Estimates, from a fitted model

For each compound: ML-estimated band gap [eV]; ML-estimated highest Raman-active frequency [cm-1]
BaZn0.99Sr0.01GeSe4: 2.52 310
K2BaSb2S6 (#33): 2.30 360
CsNd(CO3)2 (#31): 5.74 1500
Ba2CdBi4S9: 1.32 310
Cs2HgGe3Te8: 1.10 260
Cu2SiO4: 2.60 950
Sr0.0186Li0.05Ti0.02Cu0.9114O: 1.48 650
KScNb2O7: 3.85 950
HgZn2.4Ba0.6Te4: 1.29 210
CsZnAsSe3: 1.95 290
MgSr3O4: 5.39 450
In0.9Al0.1N: 1.30 660
PrAl3Pb2O8: 4.09 890
Ge0.5TePb0.5: 0.49 160
AsSeCl: 2.19 320
Sr3Bi2SeO9: 2.83 780